- monolayer α-In2Se3 (octahedral In down) on Cu(100): ML-r2SCAN+rVV10 with HSE06 band edges (remark: this method failed a lab check) n-type Schottky barrier height -0.4 eV
- 1L zirconium disulfide supported on PdBi2: ML-r2SCAN+rVV10 with HSE06 band edges (remark: this method failed a lab check) n-type Schottky barrier height 0.3 eV
- 1L WSSe (Se side down) supported on gold(110): ML-r2SCAN+rVV10 with HSE06 band edges (remark: this method failed a lab check) n-type Schottky barrier height 0.9 eV
- 1L hafnium disulfide supported on hafnium nitride (100): ML-r2SCAN+rVV10 with HSE06 band edges (remark: this method failed a lab check) n-type Schottky barrier height 0.2 eV
- 1L bismuth oxychloride supported on ruthenium dioxide (110): ML-r2SCAN+rVV10 with HSE06 band edges (remark: this method failed a lab check) n-type Schottky barrier height 0.5 eV
- 1L MoSSe (Se side down) supported on cadmium(10-10): ML-r2SCAN+rVV10 with HSE06 band edges (remark: this method failed a lab check) n-type Schottky barrier height 0.7 eV
- 1L zirconium trisulfide supported on titanium disulfide: ML-r2SCAN+rVV10 with HSE06 band edges (remark: this method failed a lab check) n-type Schottky barrier height 1.2 eV
- 1L gallium(II) sulfide supported on molybdenum disilicide (110): ML-r2SCAN+rVV10 with HSE06 band edges (remark: this method failed a lab check) n-type Schottky barrier height 0.5 eV
- monolayer GeSe on Hf(10-10): ML-r2SCAN+rVV10 with HSE06 band edges (remark: this method failed a lab check) n-type Schottky barrier height 1.0 eV
- 1L WSSe (Se side down) supported on indium(001): ML-r2SCAN+rVV10 with HSE06 band edges (remark: this method failed a lab check) n-type Schottky barrier height 0.8 eV
- 1L bismuth telluride supported on iridium oxide (110): ML-r2SCAN+rVV10 with HSE06 band edges (remark: this method failed a lab check) n-type Schottky barrier height -0.3 eV
- 1L bismuth oxybromide supported on Ti2CCl2: ML-r2SCAN+rVV10 with HSE06 band edges (remark: this method failed a lab check) n-type Schottky barrier height -0.1 eV
- 1L WSSe (Se side down) supported on iron(100): ML-r2SCAN+rVV10 with HSE06 band edges (remark: this method failed a lab check) n-type Schottky barrier height 0.6 eV
- monolayer Sb2Te3 on Ni(111): ML-r2SCAN+rVV10 with HSE06 band edges (remark: this method failed a lab check) n-type Schottky barrier height -0.3 eV
- monolayer Bi2Se3 on Sb(01-12): ML-r2SCAN+rVV10 with HSE06 band edges (remark: this method failed a lab check) n-type Schottky barrier height -0.7 eV
- monolayer antimonene on Pb(110): ML-r2SCAN+rVV10 with HSE06 band edges (remark: this method failed a lab check) n-type Schottky barrier height 0.6 eV
- 1L antimony telluride supported on 1T-TaSe2: ML-r2SCAN+rVV10 with HSE06 band edges (remark: this method failed a lab check) n-type Schottky barrier height 0.4 eV
- 1L molybdenum ditelluride supported on niobium carbide (100): ML-r2SCAN+rVV10 with HSE06 band edges (remark: this method failed a lab check) n-type Schottky barrier height 0.3 eV
- monolayer ZrNCl on Ag(110): ML-r2SCAN+rVV10 with HSE06 band edges (remark: this method failed a lab check) n-type Schottky barrier height 0.1 eV
- 1L tungsten diselenide supported on tantalum disulfide: ML-r2SCAN+rVV10 with HSE06 band edges (remark: this method failed a lab check) n-type Schottky barrier height 1.9 eV
- 1L MoSi2N4 supported on rhodium(100): ML-r2SCAN+rVV10 with HSE06 band edges (remark: this method failed a lab check) n-type Schottky barrier height 0.4 eV
- 1L tin disulfide supported on PdBi2: ML-r2SCAN+rVV10 with HSE06 band edges (remark: this method failed a lab check) n-type Schottky barrier height 0.2 eV
- 1L molybdenum ditelluride supported on nickel disilicide (110): ML-r2SCAN+rVV10 with HSE06 band edges (remark: this method failed a lab check) n-type Schottky barrier height 0.8 eV
- monolayer BiOI on 1T-TaSe2: ML-r2SCAN+rVV10 with HSE06 band edges (remark: this method failed a lab check) n-type Schottky barrier height 0.2 eV